crystal; space group; system; method; remark; result
niobium(V) oxide; C2/c; F atom occupying an O lattice site (F_O), growth conditions most conducive to defect formation; ML-r2SCAN with HSE06 band edges; further charges may be stable; defect formation energy at mid-gap -1.16 eV
BiGaO3 (bismuth gallium oxide); P21/c; -; ML-r²SCAN; -; predicted band gap 3.38 eV
Rb8ThMo6O24 (rubidium thorium molybdenum oxide); C2/c; (001) slab, from the bulk band edges; ML-HSE06; -; ionization energy 7.44 eV
Ta4WMo; P4/mmm; (110) surface; ML-r²SCAN; -; adsorption energy E_ads of H at the r2SCAN level -1.10 eV